| Crystal | Space group | Functional | Result |
|---|---|---|---|
| BaTeS2O8 | C2/m | ML-HSE06 | electronic permittivity 2.9 |
| Sr6EuRh(BO3)6 | R-3 | ML-r2SCAN | electronic permittivity 3.6 |
| BaLu2S4 | Pnma | ML-HSE06 | electronic permittivity 5.4 |
| tetragonal Sr2CaWO6 | - | ML-r2SCAN | electronic permittivity by r2SCAN 4.0 |
| double perovskite Ba2LuRuO6 | - | ML-r2SCAN | electronic permittivity by r2SCAN 5.9 |
| Ca4ZrO6 | P2 | ML-r2SCAN | electronic permittivity 3.7 |
| Ba2TiZnNiN4 | P-1 | ML-r²SCAN and HSE06 | electronic permittivity 6.3 |
| Ra2SrO3 | Immm | ML-HSE06 | electronic permittivity 3.7 |
| SrTi3Nb4O17 | Cmcm | ML-r²SCANh | electronic permittivity 4.8 |
| Sr7ZnBa16F48 | P31m | ML-HSE06 | electronic permittivity 2.2 |
| Tl2ReO5 | P3 | ML-HSE06 | electronic permittivity 3.9 |
| HfSnS2O2 | I-4 | ML-r2SCAN | electronic permittivity by r2SCAN 6.3 |